# Output of a DFT surrogate for real and hypothetical materials

- tetragonal TiRh5B (space group #123): ML-r2SCAN ħω_p,min 4.89 eV